Machine-learning estimates, not calculations

Within ML-estimated HSE06, Al on Zr's site next to interstitial Cl in monoclinic ZrO2 is found to have a binding energy when E_F lies at the host's own trapped hole's level of 1.29 eV.
Within ML-predicted HSE06 hybrid DFT, K on Ga's site next to interstitial vanadium (V, which isn't a vacancy) in wurtzite GaN (space group P63mc) is found to have a pairing energy (energy released on pairing) for K(Ga)^-1 + vanadium(i)^+3 -> (K(Ga)-vanadium(i))^+2 of 2.57 eV.
A nearest-neighbor pair of a Sr_Cu substitution and Hf on the Cu site in cuprite (Cu2O) was studied in ML-predicted HSE06, where its stabilization energy of the pair in Hf_Cu(0) + Sr_Cu(+1) → Hf_Cu–Sr_Cu(+1) equals 0.38 eV.
Zn on Ga's site next to interstitial vanadium (V, which isn't a vacancy) in CuAu-I ordered InGaAs2 (space group P-4m2) (an ordered alloy) was studied in surrogate DFT-HSE06, where its pair binding energy for Zn$_{Ga}^{-}$ + vanadium$_{i}^{+}$ ⇌ (Zn$_{Ga}$-vanadium$_{i}$)$^{0}$ (isolated defects minus complex) equals 0.57 eV.
Within ML-predicted HSE06, the nearest-neighbour configuration of the Be-on-Hf substitution and substitutional Sn on the Hf site in polar orthorhombic HfO2 is found to have a pair binding energy (Be_Hf(-2) + Sn_Hf(0) → Be_Hf–Sn_Hf(-2)) of 0.3 eV.
The Sb_Si substitutional defect immediately neighbouring Pd occupying one Si site in diamond cubic Si (space group Fd-3m) was studied in ML-predicted HSE06, where its binding energy (positive if they attract) (Fermi level at mid-gap) equals 0.28 eV.
Within estimated HSE06, an extra F atom between lattice sites in the first coordination shell of Fe substituting for Ti in tetragonal SrTiO3 (space group I4/mcm) is found to have a charge-conserving binding energy for Fe_Ti(+1) + F_i(0) → Fe_Ti–F_i(+1) of 0.29 eV.
A complex of substitutional chlorine on the silicon sublattice and yttrium in place of one silicon atom in 3C-SiC was studied in ML-predicted HSE06, where its binding energy, neutral complex from neutral partners equals 2.58 eV.
Interstitial Cu next to interstitial Mn in C (space group Fd-3m) was studied in surrogate HSE06, where its energy released by the reaction Cu_i(-1) + Mn_i(0) → Cu_i–Mn_i(-1) equals 2.35 eV.
Within ML-predicted HSE06, Ca on Si's site next to interstitial Na in α-quartz SiO2 (remark: shallow levels aren't counted) is found to have a +2/+1 charge-state transition energy above the VBM of 0.33 eV.
A complex of Lu at an Al site and interstitial Cu in α-Al2O3 was studied in ML-estimated HSE06, where its binding energy in the neutral charge state equals 0.65 eV.
A Te_N substitution beside a Hf_Si substitution in beta-Si3N4 was studied in estimated HSE06, where its binding energy (attraction positive) for Hf_Si(-1) + Te_N(-1) → Hf_Si–Te_N(-2) equals 1.03 eV.